Estimates, from a fitted model

For each compound: ML-estimated volume per atom [Å³]; ML-estimated energy of formation [eV/atom]; ML-estimated Young modulus [GPa]
LaAl$_{3}$Pb$_{2}$O$_{8}$ 15.28 -2.80 100
ZnCoP$_{2}$S$_{7}$ 20.7 -0.51 46
NaErP$_{2}$O$_{6}$ 13.01 -2.93 90
Mn$_{4}$GeTeBr$_{2}$O$_{7}$ (space group No. 11) 16.03 -1.69 68
RbMg$_{2}$Nb$_{3}$Cu$_{2}$O$_{12}$ 12.77 -2.50 140
LiInSi 20.2 -0.21 90
MnCu$_{2}$Ni 12.26 -0.06 140
K$_{2}$Ho$_{2}$B$_{2}$TeO$_{10}$ (space group No. 14) 13.01 -2.72 120
CeGe2H10Cl3O3 14.10 -0.98 24
Lu$_{2}$W$_{2}$S$_{2}$O$_{13}$ 13.63 -2.34 71
Sb$_{3}$CuS$_{8}$ 22.1 -0.22 49
FeBH$_{6}$C$_{4}$N$_{2}$F$_{5}$ 10.54 -1.05 26
NbCoS$_{2}$ 15.61 -0.94 140
Zr$_{10}$Ga$_{6}$N 18.99 -0.78 170
LiK3(RuO3)2 14.58 -1.59 63
YI$_{2}$ 35.5 -1.46 29
Gd$_{4}$Br$_{3}$C$_{2}$N 22.3 -1.52 61
Fe$_{0.9}$HO$_{4}$PRe$_{0.1}$ 10.92 -1.96 90
Ba$_{2}$GeBi$_{4}$S$_{10}$ 26.0 -0.87 47
Cs3Al2Tc3PbO16 17.93 -2.01 47
Li$_{2}$PH$_{4}$O$_{5}$ 9.51 -1.81 45
Hg9S4Se3O24 15.15 -1.00 40
NaY$_{2}$AuSe$_{5}$ 24.5 -1.42 52
SrEr$_{2}$CuO$_{5}$ 12.92 -3.11 180
Tb$_{3}$Si$_{2}$ClSe$_{8}$ (space group No. 15) 24.5 -1.48 62
AgSe$_{2}$Br 26.5 -0.21 23
NaNdSi3O8 13.19 -3.24 100
Cs4Rb2CuSi2O8 20.6 -2.24 42
PrB$_{3}$Cl$_{12}$ (space group No. 226) 26.6 -1.54 16
GaNa$_{3}$H$_{6}$C$_{6}$N$_{8}$ 13.30 -0.12 21
Tl$_{6}$TeI$_{4}$ 37.9 -0.52 21
Mg$_{2}$ZnBaO$_{4}$ 13.51 -2.72 130